A fitted model's guesses for materials that may not exist.

When Ti6Zn5Mo5Rh4 in #148 is calculated with ML-DFT (r2SCAN), the bulk modulus is 187 GPa.